## Na5Cs3H8 [R-3m]
ML-r2SCAN+rVV10 results
me*: 0.53 m_0